ML estimates for possibly hypothetical materials (not calculations):

When an In0.5Al0.125Ga0.375As/Al0.25Ga0.75As0.3125Sb0.6875 heterostructure (substrate: Si0.75Ge0.25(001)) is calculated with ML-HSE06 + spin-orbit coupling (remark: this method failed a lab check), the conduction band lineup (second layer measured from the first layer) is 0.37 eV.
When an InAsP (P content 25%)/InAlAs (In content 81.25%) heterostructure (substrate: Al0.125Ga0.875Sb(001)) is calculated with ML-HSE06 + spin-orbit coupling (remark: this method failed a lab check), the conduction band lineup (second layer measured from the first layer) is 0.13 eV.
When In0.375Ga0.625As/In0.25Al0.5625Ga0.1875As on In0.0625Al0.9375As(001) is calculated with ML-HSE06 + spin-orbit coupling (remark: this method failed a lab check), the conduction band lineup (second layer measured from the first layer) is 0.64 eV.
We ran ML-HSE06 + spin-orbit coupling on an AlGaAs (Al content 50%)/AlAs heterostructure (substrate: In0.1875Al0.8125As(110)) (remark: this method failed a lab check) and found that its conduction band lineup (second layer measured from the first layer) is -0.11 eV.
When an AlAsSb (Sb content 87.5%)/MgSTe (Te content 56.25%) heterostructure (substrate: GaAs(001)) is calculated with ML-HSE06 + spin-orbit coupling (remark: this method failed a lab check), the conduction band lineup (second layer measured from the first layer) is 0.16 eV.
We ran ML-HSE06 + spin-orbit coupling on a MgS/In0.625Al0.375As0.1875P0.8125 heterostructure (substrate: GaAs(001)) (remark: this method failed a lab check) and found that its conduction band lineup (second layer measured from the first layer) is -0.28 eV.
When an In0.3125Ga0.6875As0.75Sb0.25/Al0.6875Ga0.3125As0.25Sb0.75 heterostructure (substrate: GaAs(001)) is calculated with ML-HSE06 + spin-orbit coupling (remark: this method failed a lab check), the conduction band lineup (second layer measured from the first layer) is 0.29 eV.
When an In0.75Al0.1875Ga0.0625As/InGaAs (In content 50%) heterostructure (substrate: InAs(110)) is calculated with ML-HSE06 + spin-orbit coupling (remark: this method failed a lab check), the conduction band lineup (second layer measured from the first layer) is -0.22 eV.
When an AlGaAs (Al content 50%)/In0.1875Al0.8125As0.1875P0.8125 heterostructure (substrate: GaAs(001)) is calculated with ML-HSE06 + spin-orbit coupling (remark: this method failed a lab check), the conduction band lineup (second layer measured from the first layer) is -0.45 eV.
We ran ML-HSE06 + spin-orbit coupling on In0.5Ga0.5Sb/In0.6875Al0.3125Sb on In0.375Al0.625Sb(001) (remark: this method failed a lab check) and found that its conduction band lineup (second layer measured from the first layer) is 0.37 eV.
We ran ML-HSE06 + spin-orbit coupling on an InGaSb (In content 43.75%)/HgZnSe (Hg content 31.25%) heterostructure (substrate: InP(001)) (remark: this method failed a lab check) and found that its conduction band lineup (second layer measured from the first layer) is -0.56 eV.
We ran ML-HSE06 + spin-orbit coupling on a ZnCdS (Zn content 43.75%)/GaAs heterostructure (substrate: AlAs0.9375P0.0625(001)) (remark: this method failed a lab check) and found that its conduction band lineup (second layer measured from the first layer) is 0.28 eV.
When an In0.1875Al0.0625Ga0.75As/In0.875Ga0.125As0.1875P0.8125 heterostructure (substrate: GaAs(001)) is calculated with ML-HSE06 + spin-orbit coupling (remark: this method failed a lab check), the conduction band lineup (second layer measured from the first layer) is -0.07 eV.
When a ZnTe/HgMgTe (Hg content 31.25%) heterostructure (substrate: Zn0.1875Cd0.8125Te(001)) is calculated with ML-HSE06 + spin-orbit coupling (remark: this method failed a lab check), the conduction band lineup (second layer measured from the first layer) is -0.33 eV.
When a SiGe (Ge content 43.75%)/SiGe (Ge content 81.25%) heterostructure (substrate: Si0.59Ge0.41(001)) is calculated with ML-HSE06 + spin-orbit coupling (remark: this method failed a lab check), the conduction band lineup (second layer measured from the first layer) is 0.19 eV.
We ran ML-HSE06 + spin-orbit coupling on In0.0625Al0.9375Sb/In0.1875Al0.8125As0.8125Sb0.1875 on GaSb(001) (remark: this method failed a lab check) and found that its conduction band lineup (second layer measured from the first layer) is -0.43 eV.
We ran ML-HSE06 + spin-orbit coupling on an InP/AlAsSb (Sb content 81.25%) heterostructure (substrate: GaSb(110)) (remark: this method failed a lab check) and found that its conduction band lineup (second layer measured from the first layer) is 1.13 eV.
When an Al0.0625Ga0.9375As0.1875Sb0.8125/GaAsSb (Sb content 56.25%) heterostructure (substrate: GaAs(001)) is calculated with ML-HSE06 + spin-orbit coupling (remark: this method failed a lab check), the conduction band lineup (second layer measured from the first layer) is 0.00 eV.
We ran ML-HSE06 + spin-orbit coupling on an AlAsSb (Sb content 25%)/HgZnSe (Hg content 31.25%) heterostructure (substrate: MgS(001)) (remark: this method failed a lab check) and found that its conduction band lineup (second layer measured from the first layer) is -0.67 eV.
When a ZnTe/MgSeTe (Te content 6.25%) heterostructure (substrate: GaSb(110)) is calculated with ML-HSE06 + spin-orbit coupling (remark: this method failed a lab check), the conduction band lineup (second layer measured from the first layer) is -0.39 eV.
We ran ML-HSE06 + spin-orbit coupling on Hg0.375Zn0.375Cd0.25S0.125Se0.5625Te0.3125/In0.875Al0.125P on GaAs(001) (remark: this method failed a lab check) and found that its conduction band lineup (second layer measured from the first layer) is 0.66 eV.
When an In0.1875Al0.75Ga0.0625P/AlP heterostructure (substrate: GaAs(110)) is calculated with ML-HSE06 + spin-orbit coupling (remark: this method failed a lab check), the conduction band lineup (second layer measured from the first layer) is -0.18 eV.
We ran ML-HSE06 + spin-orbit coupling on GaN/InN on AlN(0001) (remark: this method failed a lab check) and found that its conduction band lineup (second layer measured from the first layer) is -1.40 eV.
We ran ML-HSE06 + spin-orbit coupling on a GaAsP (P content 25%)/AlGaP (Al content 50%) heterostructure (substrate: GaAs(110)) (remark: this method failed a lab check) and found that its conduction band lineup (second layer measured from the first layer) is -0.05 eV.
When a SiGe (Ge content 78.125%)/AlP heterostructure (substrate: Si0.25Ge0.75(001)) is calculated with ML-HSE06 + spin-orbit coupling (remark: this method failed a lab check), the conduction band lineup (second layer measured from the first layer) is -0.51 eV.
When a Ge/InGaAs (In content 43.75%) heterostructure (substrate: Si(001)) is calculated with ML-HSE06 + spin-orbit coupling (remark: this method failed a lab check), the conduction band lineup (second layer measured from the first layer) is -0.30 eV.
When an InAsP (P content 37.5%)/Zn0.1875Mg0.8125Se0.5Te0.5 heterostructure (substrate: Zn0.0625Cd0.9375Se(001)) is calculated with ML-HSE06 + spin-orbit coupling (remark: this method failed a lab check), the conduction band lineup (second layer measured from the first layer) is 1.26 eV.
We ran ML-HSE06 + spin-orbit coupling on AlSb/In0.6875Al0.3125As on Al0.9375Ga0.0625Sb(001) (remark: this method failed a lab check) and found that its conduction band lineup (second layer measured from the first layer) is -1.10 eV.
We ran ML-HSE06 + spin-orbit coupling on an InGaSb (In content 50%)/InAlSb (In content 50%) heterostructure (substrate: GaSb(001)) (remark: this method failed a lab check) and found that its conduction band lineup (second layer measured from the first layer) is 0.50 eV.
When a CdSSe (Se content 87.5%)/GaAsSb (Sb content 56.25%) heterostructure (substrate: InP(001)) is calculated with ML-HSE06 + spin-orbit coupling (remark: this method failed a lab check), the conduction band lineup (second layer measured from the first layer) is 0.55 eV.
When Al0.625Ga0.375Sb/In0.5Ga0.5As0.5Sb0.5 on AlSb(001) is calculated with ML-HSE06 + spin-orbit coupling (remark: this method failed a lab check), the conduction band lineup (second layer measured from the first layer) is -1.02 eV.
When In0.125Al0.4375Ga0.4375P0.875Sb0.125/GaAs0.5625Sb0.4375 on InP(001) is calculated with ML-HSE06 + spin-orbit coupling (remark: this method failed a lab check), the conduction band lineup (second layer measured from the first layer) is -0.08 eV.